Surrogate-model predictions

Crystal  Space group  Case  Theory  Remark  (2+/+) CTL above the VBM [eV]
theta-Al2O3  C2/m  interstitial Cl next to interstitial H  ML-HSE06  shallow levels aren't counted  1.79